# Surrogate-model predictions for materials that may not exist

compound	symmetry	method	result
Ga4 Ni5 Y3 Zn7	P4̄m2, no. 115	ML-r2SCAN	bulk resistivity times mean free path along the axis where the product is largest 22 ×10⁻¹⁶ Ω m²
Cl1 Gd1 O3 Sn1	C2/m, no. 12	ML-r2SCAN	cohesive energy 5.5 eV/atom
YSnGe2	P4/mmm	ML-r2SCAN	real part of the dielectric constant at a wavelength of 633 nm -20
Ga2 La1 Ti6	P4/mmm, no. 123	ML-r2SCAN	second-order elastic constant C11 149 GPa